Estimates, from a fitted model

ML-estimated mean atomic volume [Å³/atom]:
Zn0.8Cd0.2 | 16.53
ErP₄V₂ | 15.74
thallium(I) triiodide | 41.3
Ce₂Cl₂Fe₂O₆Si | 15.13
Cs₄S₉Sb₉ | 32.6
Al₅O₂₇P₉ | 12.17
B9H8Te | 11.61
CuPrTe₂ | 26.5
HfZrN₁.₉₉Al₀.₀₁ (P6₃/mmc, no. 194) | 11.75
C₆Ca₈F₁₁O₁₈Rb₇ | 15.23
I₃LiN₂Sr₂Zr | 25.1
C₆FeN₂Na₁₈O₈P₂ | 16.20
NbIO2F8 | 15.35
Ag₂FeNaO₈V₂ | 12.76
Zr₀.₉La₀.₁ | 24.5
BrNi₆Ti | 12.91